We used a machine-learned model to estimate what the named method would give for every value below; these are not calculations or measurements. Some random noise has been added.

If estimated HSE06 is used for the SnGe2V cluster in diamond cubic Si (Fd-3m) (remark: all defects neutral), the resulting cumulative binding energy is about 2.1 eV.
Property: film-substrate work of separation (including relaxation, with the impurity remaining on the surface where it is more stable); system: the Bi(0001)-on-Mo-terminated MoB<sub>2</sub>(0001) (rhombohedral MoB<sub>2</sub> structure) interface carrying 2.43 ML of Al (remark: this method has passed no lab check, and failed one on pairs that react); estimated r2SCAN+rVV10 value: about 1.1 J m⁻².
At the estimated HSE06 level, the trapping energy (energy released when the neutral cluster binds one more neutral interstitial) for a vacancy with two Zn on neighbouring lattice sites in diamond-cubic Ge (Fd-3m) with the O_i defect attached is 2.06 eV.
For reference, the estimated HSE06 binding energy (energy released on pairing) for neutral pair from neutral constituents for Co on Si's site next to Cu on Si's site in zinc-blende SiGe (F-43m, an ordered alloy) is about 0.7 eV.
For the interface between Pt(111) and WO<sub>3</sub>(010) (monoclinic tungsten trioxide structure) containing 1.3e15 B atoms per square centimetre (remark: not checked against measurements), the work of separation expected from estimated r2SCAN is 1.04 J m⁻².
In the case of the Bi<sub>Ge</sub>–C<sub>i</sub> pair in Ge, the binding energy (energy cost of separating the pair) for neutral defects from estimated HSE06 is 0.7 eV.
Estimated segregation energy (energy change on moving the dopant from inside the semiconductor to its most stable interface site) for the Ni interstitial at the plane of contact between amorphous Sc<sub>0.9</sub>Hf<sub>0.1</sub>O<sub>1.55</sub> and Si(100) (remark: an idealized interface; a learned potential made the glass) (estimated r2SCAN): 0.51 eV.
Estimated r2SCAN predicts the interface segregation energy (lowest-energy interface site minus semiconductor bulk site) for a single C atom replacing Ge at the plane of contact between YIr<sub>2</sub> (relaxed from COD 2310885) and Ge(110) (remark: an idealized interface) to be -0.2 eV.
The estimated HSE06 value of the binding energy (positive if bound) for neutral defects for the Be_{Sc}-Br_{O} complex in C-type Sc2O3 is 5.8 eV.
For a system consisting of Mo(110) in contact with LaScO<sub>3</sub>(010) (orthorhombic perovskite structure) across an interface containing a sheet density of 1.1e15 F atoms per cm² (remark: this method failed a lab check: a work of adhesion's change between two substrates), the estimated r2SCAN+rVV10 work of separation is 1.9 J m⁻².
Question: For Sc at an interstitial site at the interface of Ta<sub>2</sub>B on Si(111) (remark: an idealized interface), what is the interface segregation energy (referenced to the dopant inside the semiconductor, negative if the best interface site attracts it) in estimated r2SCAN? Answer: about -2.8 eV.
Using estimated HSE06, we find that the pair binding energy (isolated defects minus complex) for neutral defects for a nearest-neighbor Ca_Ge–N_Ge pair in diamond-cubic Ge is about 2.7 eV.
For the Nb_i–La_Be pair in wurtzite beryllium oxide, estimated HSE06 gives the binding energy (neutral pair from neutral constituents, isolated defects minus complex) as about 0.9 eV.
Estimated r2SCAN+rVV10 predicts the impurity-modified work of separation for an overlayer of Ca(001) on ScB<sub>2</sub>(10-11) (aluminium diboride structure) with 1.3e15 atoms/cm² of Mn at the buried interface (remark: this method has passed no lab check, and failed one on pairs that react) to be 2.62 J m⁻².
Estimated r2SCAN predicts the segregation energy (best interface site versus semiconductor bulk, negative values favour pile-up) for Mo at an interstitial site at the plane of contact between Fe and Ge(110) (remark: an idealized interface) to be about -2.56 eV.
For a cobalt–vacancy defect pair (Co_i–Vac_Ga) in GaP, estimated HSE06 gives the binding energy (positive if they attract) (between neutral defects) as 5.0 eV.
Estimated HSE06 | a pair made of Al in an interstitial position and O in an interstitial position in Ge | binding energy of the complex for neutral pair from neutral constituents (positive = bound) | 1.96 eV
